# ML estimates for materials that may not exist (not first-principles results)

Crystal & Symmetry & Method & Static dielectric constant \\
\hline
natisite-type Na$_{2}$TiGeO$_{5}$ & - & ML-r2SCAN & 11.3 \\
Mg2Zn3Zr5O15 & Cc & ML-r2SCAN+U & 18.3 \\
FeNbO$_{4}$ & Cmcm & ML-r2SCAN+U and HSE06 & 14.9 \\
Sm$_{2}$Ti$_{2}$SiRu$_{2}$O$_{11}$ & P$\bar{1}$ & ML-r2SCAN+U and HSE06 & 22.4 \\
C$_{4}$H$_{6}$CdO$_{2}$S$_{4}$ & C2/c & ML-r2SCAN & 5.28 \\
SrCa2Be2CdO6 & C2/m & ML-r2SCAN and HSE06 & 15.1 \\
LiInGe$_{2}$Rh$_{4}$O$_{12}$ & Pc & ML-r2SCAN & 13.5 \\
La$_{5}$Si$_{3}$N$_{9}$ & P4/nmm & ML-r2SCAN & 29.8 \\
Zn3InGaSe6 & I4/m & ML-r2SCAN and r2SCAN+rVV10 & 10.1 \\
Al$_{4}$As$_{2}$O$_{9}$ & P$\bar{3}$c1 & ML-r2SCAN+U and HSE06 & 9.8 \\
Sb$_{12}$WO$_{33}$ & Cm & ML-r2SCAN & 12.9 \\
Na$_{2}$ZnGeO$_{4}$ & Pc & ML-r2SCAN & 5.98 \\
Bi$_{2}$Ti$_{3}$O$_{9}$ & Cc & ML-r2SCANh & 70 \\
LaGa$_{3}$O$_{6}$ & P2$_{1}$/c & ML-r2SCAN & 18.0 \\
SrLaAlVO$_{6}$ & I$\bar{4}$ & ML-r2SCAN+U and HSE06 & 34.5 \\
SrYCuTe3 & Cmcm & ML-r2SCAN & 16.7 \\
SrSnSeS & P2$_{1}$/m & ML-HSEsol & 24.5 \\
TiGeRuO$_{6}$ & Pc & ML-r2SCAN+U, with HSE06's ε∞ & 31.1 \\
SrCoNbO5 & C2/c & ML-HSE06 & 47.5 \\
Sr$_{2}$Hf$_{3}$O$_{8}$ & C2/m & ML-PBE0 & 14.0 \\
Ta$_{2}$Ni$_{3}$Se$_{8}$ & Pbam & ML-r2SCAN & 15.6 \\
CrTi$_{16}$V$_{7}$O$_{40}$ & P1 & ML-r2SCAN+U and HSE06 & 20.5 \\
Ra$_{4}$NiO$_{5}$ & P4/nmm & ML-r2SCAN, with HSE06's ε∞ & 39.0 \\
CuPr2OsO6 & No. 14 & ML-r2SCAN and HSE06 & 19.1 \\
BaAgAuGeSe$_{4}$ & C2 & ML-r2SCAN and r2SCAN+rVV10 & 12.8 \\
RbScTi$_{2}$O$_{6}$ & R$\bar{3}$ & ML-PBE0 & 16.4 \\
BiNb$_{7}$O$_{19}$ & P6$_{3}$22 & ML-r2SCAN & 104 \\
FePSbS$_{6}$ & P6$_{3}$mc & ML-r2SCAN+U, with HSE06's ε∞ & 18.3 \\
Rb$_{7}$NaZn$_{2}$O$_{6}$ & P$\bar{1}$ & ML-r2SCAN+U & 10.1 \\
SrCl$_{2}$F$_{4}$ & Fddd & ML-PBE0 & 9.4 \\
MgAl3SiP5 & C222 & ML-r2SCAN and r2SCAN+rVV10 & 9.6 \\
NaMn$_{2}$VF$_{8}$ & P2 & ML-r2SCAN+U and HSE06 & 7.5 \\